The numbers that follow are not calculations or measurements: all are machine-learned estimates of what the specified method would give. Some random noise has been added.

The entry for interstitial Al next to interstitial Cl in rutile GeO2 (P42/mnm) records the ML-estimated HSE06 pair binding energy for neutral defects (positive = bound) as 2.6 eV.
For the Y5Ge3/Si (001) interface with an interstitial Ni atom (remark: an idealized interface), the ML-estimated r2SCAN segregation energy (minimum dopant energy over interface sites minus its energy within the semiconductor) is -1.3 eV.
Q: What is the ML-estimated r2SCAN segregation energy (best interface site versus semiconductor bulk, negative values favour pile-up) for the Pt7Cu/SiGe (110) heterointerface hosting a single Sb atom replacing Si (remark: an idealized interface)? A: -1.11 eV.
Within ML-estimated HSE06, the binding energy (energy released when two neutral defects form a neutral pair) for 1L-WS2 containing a single Co atom replacing W and Cl at a site normally held by S as nearest neighbours comes to about 3.1 eV.
Applied to one Mg atom in place of a host Si atom at an interface site in the TiCu/Si (001) stack (remark: an idealized interface), ML-estimated r2SCAN gives the segregation energy (best interface site versus semiconductor bulk, negative values favour pile-up) as -3.4 eV.
As for In on Ge's site next to Na on Ge's site in diamond-cubic Ge (Fd-3m), the binding energy (positive if they attract) (between neutral defects) with ML-estimated HSE06 comes out at about 0.4 eV.
For a system consisting of an interstitial Zr atom at the junction of Pt7Cu and SiGe (110) (remark: an idealized interface), the ML-estimated r2SCAN dopant segregation energy (best interface site relative to the semiconductor interior, negative if the interface is preferred) is -3.66 eV.
This section concerns Co at an interstitial site trapped by a dopant-vacancy complex of composition PV in diamond-cubic Ge (Fd-3m), whose incremental binding energy (separate cluster and interstitial minus the combined complex, all neutral) in ML-estimated HSE06 is 3.42 eV.
Evaluating the relaxed work of adhesion for the Au (001)/WB (112) (α-MoB structure) stack with 1.2e15 atoms/cm² of H between the layers (remark: this method has passed no lab check, and failed one on pairs that react) with ML-estimated r²SCAN+rVV10 gives 1.30 J m-2.
This section concerns In (101)/Ta-terminated TaB2 (0001) (aluminium diboride structure) with B at 0.62 monolayer coverage between film and substrate (remark: this method has passed no lab check, and failed one on pairs that react), whose relaxed separation work in ML-estimated r²SCAN+rVV10 is 3.3 J m-2.
With the ML-estimated HSE06 functional, the pair binding energy for neutral defects (energy released on pairing) for an In-on-Ca substitution complexed with the C interstitial (In_Ca–Cᵢ) in fluorite CaF₂ works out to about 5.33 eV.
Our ML-estimated HSE06 estimate of the neutral-interstitial binding energy for diamond-cubic germanium containing an extra H atom between lattice sites attached to the vacancy-dopant cluster BV is 3.0 eV.
Modelling a tantalum dopant on a silicon site next to an yttrium dopant on a germanium site in zinc-blende SiGe (F-43m, compositionally ordered alloy) with ML-estimated HSE06, one finds that the binding energy for neutral defects (> 0 is attractive) is 3.8 eV.
